Q: What does ML-DFT (r2SCAN) give for NiTi2Al (P4/mmm)?
A: The density of states at the Fermi energy is 0.675 per eV per atom.

Task: estimate the ML-r2SCAN with HSE06 band edges result for the H interstitial (H_i) in AlGaP2 (P-4m2, no. 115) (at the allowed chemical potentials that minimize its formation energy) (remark: further charges may be stable).
Answer: defect formation energy of the -1 charge state for E_F at the valence band edge 3.45 eV

Task: estimate the ML-hybrid DFT (HSE06) result for Zn2BaN2 (I4/mcm, no. 140).
Answer: refractive index 2.53

Task: estimate the ML-DFT (r2SCAN) result for MoFe2O6 (P42/mnm, no. 136) (T = 300 K).
Answer: median lifetime of heat-carrying phonons 3.38 ps

Task: estimate the ML-r2SCAN shifted to the HSE06 gap result for Sr3Ba2Si2P3N11 (C2/c, no. 15).
Answer: direct-transition absorption coefficient α(589 nm) 0.0 per μm

Task: estimate the ML-DFT (r2SCAN) result for RhCaB4 (C2/m, no. 12).
Answer: density of states at the Fermi energy 0.186 per eV per atom

Q: What does ML-r2SCAN+U give for NiMgSrF6 (P-31c, no. 163)?
A: The transverse elastic wave velocity v_t is 2.88 km/s.

Task: estimate the ML-DFT (r2SCAN) result for RhIr7Cu5Fe5 (C2/c, no. 15).
Answer: Poisson ratio (ν) 0.321

Q: What does ML-DFT (r2SCAN) give for GaRu2BaSi (Imm2, no. 44)?
A: The transverse elastic wave velocity v_t is 2.33 km/s.

Q: What does ML-DFT (r2SCAN) give for Pt3Ir2Ga4Hf2La6 (P4mm, no. 99)?
A: The reflectivity at the bottom of the spectral dip is 44.3 %.

Task: estimate the ML-r2SCAN and HSE06 result for Zr7Ge2BSbO17 (R3, no. 146).
Answer: refractive index 2.22

Q: What does ML-r2SCAN shifted to the HSE06 gap give for Rb2PaF8 (C2/m, no. 12)?
A: The double refraction for 589 nm light is 0.26.

Q: What does ML-r2SCAN+rVV10 give for P63/mmc La(0001) on Pna21 CdP2(100)?
A: The interfacial dipole is -0.30 eV.

Q: What does ML-r2SCAN+rVV10 give for Sr4SbAsO (Cmcm, no. 63)?
A: The bulk modulus divided by modulus of rigidity is 1.47.

Task: estimate the ML-DFT (r2SCAN) result for Zr4Ti2Mn6Sn2Ge (Amm2).
Answer: longitudinal wave speed c_L 5.07 km/s

Q: What does ML-DFT (r2SCAN) give for Fe2TiIr8 (C2/m)?
A: The abs((N_↑ − N_↓)/(N_↑ + N_↓)) at E_F is 0.3 %.

Q: What does ML-r2SCAN+U shifted to the HSE06 gap give for Sb3WO6 (R3, no. 146)?
A: The double refraction for 589 nm light is 0.25.

Q: What does ML-r2SCAN+rVV10 and r2SCAN give for HfKSe3 (P-1, no. 2)?
A: The polaron binding energy E_pol (electron) is 44 meV.

Task: estimate the ML-DFT (r2SCAN) result for SnPtTi4 (P4/mmm, no. 123).
Answer: C66 58.7 GPa

Q: What does ML-r2SCAN+rVV10 give for RuS2 (100) [Pa-3] deposited on ScF3 (110) [Pm-3m], lattice match 3?
A: The d_min (film–substrate) is 2.14 Å.

Task: estimate the ML-r2SCAN and r2SCAN+rVV10 result for Bi2GeSe4 (R-3m).
Answer: reflectance R (hν < E_g) 0.403

Q: What does ML-DFT (r2SCAN) give for AlLa9Cu2 (P4/mmm, no. 123)?
A: The maximum plasma frequency is 3.00 eV.

Task: estimate the ML-r2SCAN+U result for GeMnCr2O6 (P41212, no. 92).
Answer: m_e* (∥ ab) 2.9 m₀

Task: estimate the ML-r2SCAN+rVV10 result for Hg3SeS2 (C2, no. 5).
Answer: electron m* (∥ c) 0.29 m₀

Q: What does ML-r2SCAN+U give for HfCo4O8 (C2/m)?
A: The mean-field transition temperature T_MF is 49 K.

Q: What does ML-DFT (r2SCAN) give for Ca2AgGeSn2 (Fmmm)?
A: The lowest Drude plasma frequency is 1.63 eV.

Q: What does ML-r2SCAN+rVV10 and r2SCAN give for Ba3GeS4 (Pmn21, no. 31)?
A: The sum of IR intensities is 2848 km/mol.

Q: What does ML-DFT (r2SCAN) give for ZnRh4Sr2Ge3 (P-4m2, no. 115)?
A: The C12 is 78 GPa.

Q: What does ML-HSE06+SOC give for the Ga0.3125In0.6875As–Zn0.75Hg0.25Te heterointerface, coherently strained to (110)-oriented GaSb?
A: The estimated energy gap of Hg0.25Zn0.75Te is 1.27 eV.

Q: What does ML-DFT (r2SCAN) give for Al15SnYb4 (Pm, no. 6)?
A: The average volume per atom is 19.4 Å3/atom.

Q: What does ML-DFT (r2SCAN) give for In5Fe6Na (R-3m, no. 166)?
A: The abs((N_↑ − N_↓)/(N_↑ + N_↓)) at E_F is 22.1 %.

Q: What does ML-DFT (r2SCAN) give for Pt2USi2 (P4/nmm, no. 129)?
A: The density of states at the Fermi energy is 0.533 per eV per atom.